Surrogate-model predictions

ML-estimated HSE06 run on α-quartz SiO2, extra F atom between lattice sites directly beside a single K interstitial finished: binding energy (positive if they attract) (F_i(-1) + K_i(-1) → F_i–K_i(-2)) = -0.13 eV
estimated HSE06 run on zinc-blende GaAs, nearest-neighbor pair of rhenium at a gallium site and a Ga_As substitution (remark: shallow levels aren't counted) finished: ε(+1/0) − E_V = 0.12 eV
surrogate HSE06 run on β-Ga2O3 (space group C2/m), Cu on Ga's site next to Sr on Ga's site finished: charge-conserving binding energy for Cu_Ga(0) + Sr_Ga(0) → Cu_Ga–Sr_Ga(0) = 0.74 eV
surrogate r2SCAN run on HfSiO4, mobile interstitial P with charge +3, zircon-type finished: hopping barrier for long-range diffusion = 1.83 eV